Approximate values from a learned model for real and hypothetical materials (not calculations)

When the interface of PbZr0.25Ti0.75O3 with Ba0.5Sr0.5TiO3 on a (001) Ba0.5Sr0.5HfO3 substrate is calculated with an ML model of a dielectric-dependent hybrid with spin–orbit coupling (remark: this method failed a lab check), the valence-band edge of PbZr0.25Ti0.75O3 above that of Ba0.5Sr0.5TiO3 is 0.49 eV. When the interface of PbZr0.25Sn0.75O3 with BiScO3 on a (001) SrTiO3 substrate is calculated with an ML model of a dielectric-dependent hybrid with spin–orbit coupling (remark: this method failed a lab check), the valence-band edge of PbZr0.25Sn0.75O3 above that of BiScO3 is -0.25 eV. We ran an ML model of a dielectric-dependent hybrid with spin–orbit coupling on the interface of LaGaO3 with PbZrO3 on a (001) CaZr0.75Ti0.25O3 substrate (remark: this method failed a lab check) and found that its valence-band edge of LaGaO3 above that of PbZrO3 is -0.95 eV. When the interface of β-Al0.25In0.25Ga1.5O3 with β-Al1.25Ga0.75O3 on a (001) β-Ga2O3 substrate is calculated with an ML model of a dielectric-dependent hybrid with spin–orbit coupling (remark: this method failed a lab check), the valence-band edge of β-Al0.25In0.25Ga1.5O3 above that of β-Al1.25Ga0.75O3 is 0.20 eV. We ran an ML model of a dielectric-dependent hybrid with spin–orbit coupling on LaAl0.5Lu0.5O3/SrHf0.75Sn0.25O3 on LaAl0.75Lu0.25O3(001) (remark: this method failed a lab check) and found that its valence-band edge of LaAl0.5Lu0.5O3 above that of SrHf0.75Sn0.25O3 is 0.80 eV. We ran an ML model of a dielectric-dependent hybrid with spin–orbit coupling on the interface of SrSnO3 with SrTiO3 on a (001) SrTiO3 substrate (remark: this method failed a lab check) and found that its valence-band edge of SrSnO3 above that of SrTiO3 is -1.03 eV. When SrSn0.5Ti0.5O3/KTaO3 on BaZr0.25Ti0.75O3(001) is calculated with an ML model of a dielectric-dependent hybrid with spin–orbit coupling (remark: this method failed a lab check), the valence-band edge of SrSn0.5Ti0.5O3 above that of KTaO3 is -0.19 eV. We ran an ML model of a dielectric-dependent hybrid with spin–orbit coupling on the interface of PbHfO3 with Sr0.5Ca0.5ZrO3 on a (001) KTa0.5Sb0.5O3 substrate (remark: this method failed a lab check) and found that its valence-band edge of PbHfO3 above that of Sr0.5Ca0.5ZrO3 is 1.19 eV. We ran an ML model of a dielectric-dependent hybrid with spin–orbit coupling on β-AlGaO3/β-In0.25Ga1.75O3 on β-Al0.75In0.5Ga0.75O3(010) (remark: this method failed a lab check) and found that its valence-band edge of β-AlGaO3 above that of β-In0.25Ga1.75O3 is 0.05 eV. When the interface of Ba0.5Sr0.5TiO3 with SrHf0.25Sn0.75O3 on a (001) SrSnO3 substrate is calculated with an ML model of a dielectric-dependent hybrid with spin–orbit coupling (remark: this method failed a lab check), the valence-band edge of Ba0.5Sr0.5TiO3 above that of SrHf0.25Sn0.75O3 is 1.01 eV. We ran an ML model of a dielectric-dependent hybrid with spin–orbit coupling on the interface of LaGa0.25Sc0.75O3 with K0.5Ag0.5NbO3 on a (001) GdScO3 substrate (remark: this method failed a lab check) and found that its valence-band edge of LaGa0.25Sc0.75O3 above that of K0.5Ag0.5NbO3 is -0.39 eV. When the interface of BaHf0.5Ti0.5O3 with PbTiO3 on a (001) Ba0.5Ca0.5Hf0.75Ge0.25O3 substrate is calculated with an ML model of a dielectric-dependent hybrid with spin–orbit coupling (remark: this method failed a lab check), the valence-band edge of BaHf0.5Ti0.5O3 above that of PbTiO3 is -1.18 eV. We ran an ML model of a dielectric-dependent hybrid with spin–orbit coupling on the interface of β-Al0.75Ga1.25O3 with β-Al1.5In0.25Ga0.25O3 on a (001) β-Al0.5Ga1.5O3 substrate (remark: this method failed a lab check) and found that its valence-band edge of β-Al0.75Ga1.25O3 above that of β-Al1.5In0.25Ga0.25O3 is 0.21 eV. When the interface of Sr0.5Ca0.5Zr0.75Hf0.25O3 with SrZr0.25Ti0.75O3 on a (001) BaTiO3 substrate is calculated with an ML model of a dielectric-dependent hybrid with spin–orbit coupling (remark: this method failed a lab check), the valence-band edge of Sr0.5Ca0.5Zr0.75Hf0.25O3 above that of SrZr0.25Ti0.75O3 is -0.57 eV. We ran an ML model of a dielectric-dependent hybrid with spin–orbit coupling on PbSnO3/KNbO3 on Sr0.5Pb0.5SnO3(001) (remark: this method failed a lab check) and found that its valence-band edge of PbSnO3 above that of KNbO3 is 0.29 eV. We ran an ML model of a dielectric-dependent hybrid with spin–orbit coupling on the interface of PbTiO3 with SrGeO3 on a (001) SrHf0.25Ti0.75O3 substrate (remark: this method failed a lab check) and found that its valence-band edge of PbTiO3 above that of SrGeO3 is 1.00 eV. We ran an ML model of a dielectric-dependent hybrid with spin–orbit coupling on β-Al0.75Ga1.25O3/β-Al0.25In0.25Ga1.5O3 on β-Al0.5In0.25Ga1.25O3(010) (remark: this method failed a lab check) and found that its valence-band edge of β-Al0.75Ga1.25O3 above that of β-Al0.25In0.25Ga1.5O3 is 0.01 eV. We ran an ML model of a dielectric-dependent hybrid with spin–orbit coupling on the interface of β-Al1.25Ga0.75O3 with β-Al1.25In0.5Ga0.25O3 on a (001) β-Al0.5Ga1.5O3 substrate (remark: this method failed a lab check) and found that its valence-band edge of β-Al1.25Ga0.75O3 above that of β-Al1.25In0.5Ga0.25O3 is -0.20 eV. When the interface of Y0.5Bi0.5ScO3 with KNbO3 on a (001) BaTiO3 substrate is calculated with an ML model of a dielectric-dependent hybrid with spin–orbit coupling (remark: this method failed a lab check), the valence-band edge of Y0.5Bi0.5ScO3 above that of KNbO3 is 0.79 eV. When the interface of SrSnO3 with KTa0.75Sb0.25O3 on a (001) BaSnO3 substrate is calculated with an ML model of a dielectric-dependent hybrid with spin–orbit coupling (remark: this method failed a lab check), the valence-band edge of SrSnO3 above that of KTa0.75Sb0.25O3 is -0.34 eV. We ran an ML model of a dielectric-dependent hybrid with spin–orbit coupling on the interface of Sr0.5Pb0.5HfO3 with KNbO3 on a (001) BaZrO3 substrate (remark: this method failed a lab check) and found that its valence-band edge of Sr0.5Pb0.5HfO3 above that of KNbO3 is 0.31 eV. We ran an ML model of a dielectric-dependent hybrid with spin–orbit coupling on the interface of NaTaO3 with Ba0.5Pb0.5Sn0.25Ti0.75O3 on a (001) PrScO3 substrate (remark: this method failed a lab check) and found that its valence-band edge of NaTaO3 above that of Ba0.5Pb0.5Sn0.25Ti0.75O3 is -0.59 eV. We ran an ML model of a dielectric-dependent hybrid with spin–orbit coupling on the interface of La0.5Bi0.5Al0.75Sc0.25O3 with SrTiO3 on a (001) NaNbO3 substrate (remark: this method failed a lab check) and found that its valence-band edge of La0.5Bi0.5Al0.75Sc0.25O3 above that of SrTiO3 is 0.14 eV. We ran an ML model of a dielectric-dependent hybrid with spin–orbit coupling on the interface of LaScO3 with KTa0.5Sb0.5O3 on a (001) SrTiO3 substrate (remark: this method failed a lab check) and found that its valence-band edge of LaScO3 above that of KTa0.5Sb0.5O3 is 0.65 eV.